| compound | theory | remark | ρ [g/cc] |
|---|---|---|---|
| amorphous Fe$_{43}$Al$_{16}$Ta$_{15}$B$_{26}$ (at.%) | ML-DFT (r2SCAN) | a learned potential made the glass | 8.4 |